Estimated by a model fitted to DFT

Ta2O5(100) [C2/c] on a Si2N2O(100) [Cmc21] substrate / ML-predicted r2SCAN+rVV10 / W_sep 3.05 J/m2
PbF4(001) [I4/mmm] on a CaO(100) [Fm-3m] substrate / ML-predicted r2SCAN+rVV10 / W_sep 0.92 J/m2
PbZrO3(100) [Pbam] on a NdPdBi(110) [F-43m] substrate / ML-predicted r2SCAN+rVV10 / W_sep 1.22 J/m2
Cr(110) on TaSi2(0001) (C40 structure) / ML-predicted r2SCAN+rVV10 (remark: this method has passed no lab check, and failed one on pairs that react) / W_sep 4.59 J/m2
Al(111) [Fm-3m] on an YCo5(0001) [P6/mmm] substrate / ML-predicted r2SCAN+rVV10 / W_sep 4.69 J/m2
I41/amd Mo2N(001) on P63/mmc Ru(0001) / ML-predicted r2SCAN+rVV10 / W_sep 4.2 J/m2
orthorhombic perovskite-structured NaTaO3(010) covered by CuZn(110) / ML-predicted r2SCAN+rVV10 (remark: this method failed a lab check: a work of adhesion's change between two substrates) / W_sep 0.62 J/m2
P4/mbm Hf3Ge2(110) on F-43m BeSe(110) / ML-predicted r2SCAN+rVV10 (remark: this method failed a lab check: work of separation) / W_sep 1.93 J/m2